Estimates from a network trained on simulations

Calculations on Ga5Te2Sn [I4/mmm, tetragonal] with ML-r²SCAN yield an ω_p,max of 7.14 eV.